compound & symmetry & functional & hole effective mass m$_{p}$* [m0] \\
\hline
triclinic CrNb(P$_{2}$O$_{7}$)$_{2}$ & #1 & ML-r2SCAN+U & 13.5 \\
triclinic NbTiO$_{3}$ & #1 & ML-r2SCAN+U & 5.0 \\
monoclinic RbPbO$_{2}$ & #8 & ML-r²SCAN & 2.51 \\
monoclinic Rb$_{2}$SrZn$_{2}$S$_{4}$ & #12 & ML-r²SCAN & 1.31 \\
trigonal RaZnPH & #156 & ML-r²SCAN & 0.68 \\
Ba2(ClO2)4·7H2O & C2/c & ML-r2SCAN+rVV10 & 12.9 \\
rhombohedral Ag$_{2}$HfTeO$_{6}$ & #146 & ML-r²SCAN & 4.1 \\
orthorhombic Cs$_{2}$CdHfS$_{4}$ & #70 & ML-r2SCAN+rVV10 & 2.20 \\
monoclinic Ca$_{2}$AlGeP & #11 & ML-r²SCAN & 0.262 \\
monoclinic Sr$_{2}$CuCl$_{6}$ & #14 & ML-r2SCAN+U+rVV10 & 11.4 \\
trigonal CdCoRuO$_{6}$ & #149 & ML-r2SCAN+U & 3.4 \\
hexagonal LiBaSb & #187 & ML-r²SCAN & 0.38 \\